| Crystal | Symmetry | Case | Theory | IP [eV] |
|---|---|---|---|---|
| LaY2Zn9As9 (001) | C2, #5 | - | ML-r2SCAN+rVV10 | 4.95 |
| Ga2AlN3 (010) | C2/c, #15 | - | ML-r2SCAN+rVV10 | 5.58 |
| InSeI (indium selenide iodide) | Pca2_1, #29 | (010) slab | ML-r2SCAN+rVV10 | 6.56 |
| ordered Zr0.5Ti0.5Si2O6 (100) | C2, #5 | - | ML-r2SCAN | 8.11 |